Predictions of a model fitted to DFT for possibly hypothetical materials (not first-principles results)

ML-r2SCAN+rVV10 run on RbCaMnTlI6 in P-1, triclinic finished: hole mass = 2.50 m0
ML-r2SCAN+U run on Dy3In3FePbO12 in C2, monoclinic finished: hole mass = 13.4 m0
ML-r2SCAN+rVV10 run on C10H5BrO3 in P-1 finished: hole mass = 5.4 m0
ML-r2SCAN+rVV10 run on RbLiIn2SnCl8 in Aea2, orthorhombic finished: hole mass = 1.79 m0
ML-r2SCAN+U run on NiSnF6·6H2O in R-3 finished: hole mass = 17.0 m0
ML-r2SCAN+rVV10 run on C5H12ClCrO in P21/c finished: hole mass = 25.4 m0
ML-r2SCAN+rVV10 run on Ba2SeBr2 in P-3m1 finished: hole mass = 2.23 m0
ML-r2SCAN run on K2NaV5O14·5H2O in P-1, triclinic finished: hole mass = 18.6 m0
ML-r2SCAN+rVV10 run on CeBr2Cl2 in C2/m, monoclinic finished: hole mass = 3.5 m0
ML-r2SCAN+rVV10 run on Ca5In2As6 in Pbam finished: hole mass = 0.49 m0
ML-r2SCAN run on RbSr2PuO6 in P21/c, monoclinic finished: hole mass = 6.4 m0
ML-r2SCAN+rVV10 run on Pb6H16N2O10Te2V2 in P-1 finished: hole mass = 2.50 m0
ML-r2SCAN+rVV10 run on Mg4Se3S in Pmn21, orthorhombic finished: hole mass = 1.71 m0
ML-r2SCAN+rVV10 run on C12H14O2 in P-1 finished: hole mass = 6.0 m0
ML-r2SCAN run on CaHgNH in P63mc, hexagonal finished: hole mass = 1.21 m0
ML-r2SCAN+rVV10 run on Hg2BeTe3 in Cmc21, orthorhombic finished: hole mass = 0.49 m0